# Machine-learning estimates for materials that may not exist (not first-principles results)

| crystal | symmetry | functional | remark | result |
|---|---|---|---|---|
| a-ZrO2-Ga2O3-SnO2-In2O3 (36.2 mol% SnO2, 18.8 mol% Ga2O3 and 6.3 mol% In2O3, balance ZrO2) | - | ML-DFT-r2SCAN | a learned potential made the glass | ε_s 16.0 |
| trigonal ZrAu6Al2 | P-3m1 | ML-DFT-r2SCAN | - | electrical resistivity at 300 K 27.1 μΩ cm |